| Formula | Symmetry | System | Functional | Remark | ΔH_f (E_F = E_VBM + E_g/2) [eV] |
|---|---|---|---|---|---|
| Sr2GdTaO6 | P21/c | Mg on Gd's site, in the growth that favours it most | ML-r2SCAN with HSE06 band edges | further charges may be stable | -0.22 |
| MgZn₄O₅ | P3m1, trigonal | substitutional phosphorus impurity at the oxygen site (P_O), under the most favorable growth conditions for the defect | ML-r2SCAN with HSE06 band edges | further charges may be stable | 2.81 |